A fitted model's guesses for known or invented materials (not first-principles results).

crystal	theory	remark	reversible work per unit area to separate the interface into two free surfaces [J m-2]
LaInO₃ (100) (orthorhombic perovskite type)–TiAl (101) interface	ML-r²SCAN+rVV10	this method failed a lab check	2.77
PtCoO₂ (112̄0) (delafossite type)–Na (110) interface	ML-r²SCAN+rVV10	this method failed a lab check	2.00
In(101) on PbWO4(101) (scheelite structure)	ML-r²SCAN+rVV10	this method failed a lab check	0.41
PbF₂ (111) (fluorite type)–Ni (001) interface	ML-r²SCAN+rVV10	this method failed a lab check	0.97
Mo(110) on O-ended PtCoO2(01−11) (delafossite structure)	ML-r²SCAN+rVV10	this method failed a lab check	3.73
Ga(010) on MoO2(100) (tugarinovite structure)	ML-r²SCAN+rVV10	this method failed a lab check	1.24
LaInO₃ (001) (orthorhombic perovskite type)–Ce (001) interface	ML-r²SCAN+rVV10	this method failed a lab check	2.91
OsB₂ (110) (ruthenium diboride type)–Pb (001) interface	ML-r²SCAN+rVV10	this method failed a lab check	1.51
Pt3Sn(111) on VN(110) (rock salt structure)	ML-r²SCAN+rVV10	this method failed a lab check	2.88
MoSi₂ (001) (molybdenum disilicide type)–Bi (0001) interface	ML-r²SCAN+rVV10	this method failed a lab check	0.94
Ca-ended CaZrO₃ (010) (orthorhombic perovskite type)–Sb (0001) interface	ML-r²SCAN+rVV10	this method failed a lab check	0.37
ReO₃ (110) (rhenium trioxide type)–Al₃Sc (111) interface	ML-r²SCAN+rVV10	this method failed a lab check	2.55
BaWO₄ (101) (scheelite type)–Pd (111) interface	ML-r²SCAN+rVV10	this method failed a lab check	0.66
SrO (110) (rock salt type)–CoAl (110) interface	ML-r²SCAN+rVV10	this method failed a lab check	1.49
Ni₂Si (101) (Co2Si type)–K (110) interface	ML-r²SCAN+rVV10	this method failed a lab check	1.29
MgB-ended MgB₂ (101̄4) (aluminium diboride type)–Rh (111) interface	ML-r²SCAN+rVV10	this method failed a lab check	3.78
Ba(110) on PdCoO2(01−12) (delafossite structure)	ML-r²SCAN+rVV10	this method failed a lab check	2.59
C-ended MoC (0001) (tungsten carbide type)–Co (0001) interface	ML-r²SCAN+rVV10	this method failed a lab check	5.95
CuPd(110) on CuAlO2(01−12) (delafossite structure)	ML-r²SCAN+rVV10	this method failed a lab check	1.37
Sc(0001) on TaC(001) (rock salt structure)	ML-r²SCAN+rVV10	this method failed a lab check	3.35
B-ended Mo₂B (001) (CuAl2 type)–Ir (001) interface	ML-r²SCAN+rVV10	this method failed a lab check	5.57
LiCl (110) (rock salt type)–Ga (010) interface	ML-r²SCAN+rVV10	this method failed a lab check	0.34
Y₂Si₂O₇ (110) (thortveitite type)–Cu (001) interface	ML-r²SCAN+rVV10	this method failed a lab check	0.96
ThO₂ (111) (fluorite type)–AgMg (110) interface	ML-r²SCAN+rVV10	this method failed a lab check	0.82